README: all listed values are machine-learned estimates of what the stated method would give and should not be cited as calculations or measurements. Some random noise has been added.

Note on the W interstitial at the interface of Cr on Si(001) (remark: an idealized interface): minimum segregation energy (interface minus semiconductor interior, at the most favourable site) with ML-estimated r2SCAN is -2.7 eV.
For reference, the ML-estimated r2SCAN segregation energy for interstitial W in the interfacial region of Ca5Si3/Ge(001) (remark: an idealized interface) is -2.7 eV.
The ML-estimated r2SCAN segregation energy (dopant energy at the best interface site minus that inside the semiconductor) for an interface between FeB4 (relaxed from COD 1512396) and Si(110) containing the B interstitial (remark: an idealized interface) is -2.8 eV.
For a single Al atom replacing Si at the interface of Si(110) with an overlayer of VN (remark: an idealized interface), the segregation energy (best interface site versus semiconductor bulk, negative values favour pile-up) expected from ML-estimated r2SCAN is -2.09 eV.
Next is one Au atom in an interstitial position at the Ru2Si/SiGe(110) interface (remark: an idealized interface), where ML-estimated r2SCAN puts the best-site segregation energy at -2.03 eV.
Note that the ML-estimated r2SCAN segregation energy (minimum dopant energy over interface sites minus its energy within the semiconductor) for an extra Na atom between lattice sites sitting between the PtIn2 film and the Si(111) surface (remark: an idealized interface) is -2.33 eV.
